Surrogate-model predictions

At the ML-estimated r2SCAN+rVV10 level, Pm-3m FeNi3(100) deposited on F-43m BeSe(110) (remark: this method failed a lab check: work of separation) shows a W_sep of 1.8 J m-2. At the ML-estimated r2SCAN+rVV10 level, Pm-3m NdZn(100) on P63/mmc Dy(0001) shows a W_sep of 2.4 J m-2.